Estimated by a model fitted to DFT

| compound | functional | remark | interfacial work of separation [J/m2] |
|---|---|---|---|
| P63/mmc Ti(0001) on Pm-3m LaZn(100) | surrogate r2SCAN+rVV10 | - | 3.17 |
| tetragonal Sr₃SiO₅(110)/HfO₂(210) (Pca2₁) interface | surrogate r2SCAN+rVV10 | - | 1.74 |
| orthorhombic Zr₃AlN(021)/monoclinic Ta₂Te₃(201̄) interface | surrogate r2SCAN+rVV10 | - | 1.72 |
| Fd-3m ZnGa2O4(100) on I-42d CdGeAs2(100) | surrogate r2SCAN+rVV10 | - | 1.43 |
| cubic Ir(111)/hexagonal Pt₂Ge(101̄0) interface | surrogate r2SCAN+rVV10 | - | 3.75 |
| orthorhombic NiB(010)/trigonal BaZnO₂(101̄0) interface | surrogate r2SCAN+rVV10 | this method failed a lab check: work of separation | 1.33 |
| Cmcm TiSi2(010) on I41/amd YSi2(101) | surrogate r2SCAN+rVV10 | - | 2.51 |
| cubic MgCu₂(100)/rhombohedral Pt₃Te₄(0001) interface | surrogate r2SCAN+rVV10 | - | 1.31 |
| cubic HfMo₂(100)/hexagonal LaGa₂(101̄2) interface | surrogate r2SCAN+rVV10 | - | 2.99 |
| cubic FeRh(100)/orthorhombic BaCeO₃(001) interface | surrogate r2SCAN+rVV10 | this method failed a lab check: work of separation | 2 |
| hexagonal Os(0001)/orthorhombic Ag₂GeS₃(100) interface | surrogate r2SCAN+rVV10 | this method failed a lab check: work of separation | 2.14 |
| hexagonal TiB₂(0001)/cubic TiN(100) interface | surrogate r2SCAN+rVV10 | - | 3.41 |
| hexagonal GaN(0001)A/rhombohedral MgPSe₃(0001) interface | surrogate r2SCAN+rVV10 | - | 1.14 |
| tetragonal MnPt(001)/tetragonal Fe₂B(101) interface | surrogate r2SCAN+rVV10 | - | 3.66 |
| cubic MgAg(100)/cubic YRh₂(100) interface | surrogate r2SCAN+rVV10 | - | 2.58 |
| cubic YPt₂(111)/hexagonal Mg(0001) interface | surrogate r2SCAN+rVV10 | - | 2.98 |
| hexagonal Mg(0001)/rhombohedral Ni₃S₂(101̄1) interface | surrogate r2SCAN+rVV10 | - | 1.58 |
| RuAl(110)/MoN(0001) (δ-MoN type) | surrogate r2SCAN+rVV10 | this method has passed no lab check, and failed one on pairs that react | 3.49 |
| hexagonal ZrB₂(101̄1)/hexagonal Re(101̄0) interface | surrogate r2SCAN+rVV10 | - | 5.21 |
| orthorhombic RuAl₂(001)/trigonal HfS₂(0001) interface | surrogate r2SCAN+rVV10 | - | 0.69 |
| P6/mmm LaZn5(10-10) on I-42d CuGaSe2(103) | surrogate r2SCAN+rVV10 | this method failed a lab check: work of separation | 1.91 |
| rhombohedral NiS(112̄0)/cubic Au(110) interface | surrogate r2SCAN+rVV10 | - | 1.44 |
| cubic ScAl₃(100)/orthorhombic YGe₃(010) interface | surrogate r2SCAN+rVV10 | - | 2.95 |
| monoclinic Pd₇Se₂(001)/tetragonal Ba₃SiO₅(110) interface | surrogate r2SCAN+rVV10 | this method failed a lab check: work of separation | 1.54 |